Estimates from a network trained on simulations for materials that may not exist (not calculations):

ML-r2SCAN predicts that SrSeO3 [P21/m, monoclinic] has an electronic dielectric constant of 3.3.